Estimated by a model fitted to DFT

crystal, method, remark, work of separation [J/m²]
R3m RbIO3(11-20)/I4/mmm La2O2Te(103), ML-estimated r²SCAN+rVV10, -, 0.71
Pm-3m Pd3Sn(110)/P4/nmm NdOCl(001), ML-estimated r²SCAN+rVV10, this method failed a lab check: work of separation, 0.61
R-3m Bi(01-12)/Pm-3n V3Si(100), ML-estimated r²SCAN+rVV10, -, 2.4
Re(0001) on LiYF4(101) (scheelite structure), ML-estimated r²SCAN+rVV10, this method failed a lab check: a work of adhesion's change between two substrates, 0.49
P3121 GeO2(10-10)/I4/mmm Sr4As2O(101), ML-estimated r²SCAN+rVV10, -, 2.24
Fd-3m TiW(100) [bcc (100)] on P6/mmm ZrB2(10-11), ML-estimated r²SCAN+rVV10, -, 3.87
R-3c Al2O3(01-12)/I4/mmm Ba2ZrS4(001), ML-estimated r²SCAN+rVV10, -, 1.09
I41/amd Sn(101)/I-42d CdGeAs2(101), ML-estimated r²SCAN+rVV10, this method failed a lab check: work of separation, 0.74
P4/nmm LaCuOSe(102)/P-62m SrP(10-10), ML-estimated r²SCAN+rVV10, -, 1.04
Im-3m Mo(110)/Pm-3m TmAu(100), ML-estimated r²SCAN+rVV10, -, 3.38
I-42m Cu2CdSiTe4(110) on P3121 Te(10-10), ML-estimated r²SCAN+rVV10, -, 0.41
Fm-3m NbN(100)/I-42d ZnSnP2(100), ML-estimated r²SCAN+rVV10, this method failed a lab check: work of separation, 1.04
Fm-3m LaN(100)/Fm-3m CaS(100), ML-estimated r²SCAN+rVV10, -, 0.52
P63/mmc PdTe(10-11)/Pbcn W2C(010), ML-estimated r²SCAN+rVV10, -, 2.84
Fm-3m PaAs(100) on Pm-3m RuAl(100), ML-estimated r²SCAN+rVV10, -, 5.7
P63/mmc Cd(0001)/Fd-3m LaRh2(110), ML-estimated r²SCAN+rVV10, -, 2.31